Estimates for ideal, clean interfaces

[ML-predicted r2SCAN+rVV10] Pnma SrSnO3(010) on P4/nmm SrTiN2(001): work per unit area to separate the interface into two free surfaces = 3 J m-2